Estimates, from a fitted model

Table. ML-estimated thermal conductivity λ [W/(m K)].
InSiS3 | 1.61
Li2Cu2TeO6 | 3.28
Rb2BiI2Cl3 | 0.316
Ta0.927Nb0.103Se2 | 5.1
ZnS3C | 1.66
KYTe2O8 | 2.89
Yb3FeO6 | 4.15
BaHfN1.97O0.03 | 3.87
Nd0.04Yb0.96VO4 | 4.09
Cr0.96Ni0.04P4 | 9.1
GdAl8F4 | 13.6
Sc1.8Yb0.2Si2O7 [No. 12] | 6.5
Zn2MoSO7 | 1.83
Ba0.45Sr0.55F2 | 3.52
HgS3Zr | 1.24
K2CuP | 1.82